Machine-learning estimates, not calculations

## WSi2(110)/Mn2Au(001) interface
ML-predicted r2SCAN+rVV10 results
work of separation (WoS): 3.3 J/m^2

## Li2O(111)/rhombohedral LaAlO3(0001) interface
ML-predicted r2SCAN+rVV10 results
work of separation (WoS): 0.9 J/m^2

## MgCu2(111)/FeNi3(111) interface
ML-predicted r2SCAN+rVV10 results
work of separation (WoS): 3.8 J/m^2

## P63/mmc Re(10-10) on R-3 ZnSnF6(01-12)
ML-predicted r2SCAN+rVV10 results
remark: this method failed a lab check: work of separation
work of separation (WoS): 0.7 J/m^2

## FeSi(100)/Tm2O2S(0001) interface
ML-predicted r2SCAN+rVV10 results
work of separation (WoS): 1.7 J/m^2

## Pt(111) on top of AlF3(10−10)
ML-predicted r2SCAN+rVV10 results
remark: this method failed a lab check: a work of adhesion's change between two substrates
interfacial cleavage energy: 0.3 J/m^2

## Fm-3m Rh(110) on Pm-3m ZrIr3(100)
ML-predicted r2SCAN+rVV10 results
work of separation (WoS): 5.2 J/m^2

## TiH2(112)/IrGe4(10-11) interface
ML-predicted r2SCAN+rVV10 results
work of separation (WoS): 1.7 J/m^2

## Pmmn RuB2(001) on I-42m Cu2ZnGeSe4(101)
ML-predicted r2SCAN+rVV10 results
remark: this method failed a lab check: work of separation
work of separation (WoS): 2 J/m^2

## Pb(001) on top of NiSi(210)
ML-predicted r2SCAN+rVV10 results
remark: this method has passed no lab check, and failed one on pairs that react
interfacial cleavage energy: 1.6 J/m^2

## CoSn2(110)/cubic GaN(110) interface
ML-predicted r2SCAN+rVV10 results
remark: this method failed a lab check: work of separation
work of separation (WoS): 1.5 J/m^2

## Pt(001) on V2C(111) (ζ-Fe2N structure)
ML-predicted r2SCAN+rVV10 results
remark: this method has passed no lab check, and failed one on pairs that react
interfacial cleavage energy: 4.8 J/m^2